Rough figures, taken from calculations and perturbed at random

formula, space group, system, method, result
α-quartz SiO2, P3221, Al substitutional on Si paired with a C substitutional on O (Al_Si–C_O), approximate DFT-HSE06, binding energy (positive means attraction) for (Al_Si–C_O)[+] from Al_Si[-] + C_O[2+] 2.94 eV
bixbyite In2O3, -, "Sc–vacancy pair moving on the In sublattice, q = -3", approximate DFT-r2SCAN, migration barrier in all three dimensions 2.28 eV
beta-Si3N4, -, C substitutional on N paired with a Ti substitutional on Si (C_N–Ti_Si), approximate DFT-HSE06, binding energy (positive means attraction) for Fermi level in the middle of the gap 0.33 eV
cubic Cu2O, Pn-3m, O vacancy paired with an O vacancy (V_O–V_O), approximate DFT-HSE06, binding energy (positive means attraction) for (V_O–V_O)[0] from V_O[0] + V_O[0] 0.08 eV